1. Ca8Nb7O32V (space group #1): ML-r2SCAN shifted to the HSE06 gap refractive index at 589 nm 1.98
2. CoInLa2O6 (space group #14): ML-r2SCAN+U shifted to the HSE06 gap refractive index at 589 nm 2.24
3. Ac2MnO2Te2 (space group #131): ML-r2SCAN shifted to the HSE06 gap refractive index at 589 nm 2.64
4. Ba3Ga3S11Zr2 (space group #58): ML-r2SCAN shifted to the HSE06 gap with spin–orbit coupling refractive index at 589 nm 2.40
5. Br14I7Nb9O15RbTa (space group #2): ML-r2SCAN+rVV10 shifted to the HSE06 gap refractive index at 589 nm 2.62
6. NNa3O9TiV3 (space group #1): ML-r2SCAN+U shifted to the HSE06 gap refractive index at 589 nm 2.24
7. C7H9ClN4O4S (space group P-1): ML-r2SCAN+U shifted to the HSE06 gap refractive index at 589 nm 1.83
8. LaCrOS2 (space group C2): ML-r2SCAN shifted to the HSE06 gap refractive index at 589 nm 3.01
9. ClCrO (space group #59): ML-r2SCAN+rVV10 shifted to the HSE06 gap refractive index at 589 nm 2.11
10. Hf6Hg5Na10O30Zr4 (space group #14): ML-r2SCAN shifted to the HSE06 gap refractive index at 589 nm 2.06
11. O9Pu2Sr3Ti (space group #12): ML-r2SCAN+U shifted to the HSE06 gap refractive index at 589 nm 2.20
12. Ca3Li2O16S4 (space group #14): ML-r2SCAN shifted to the HSE06 gap refractive index at 589 nm 1.61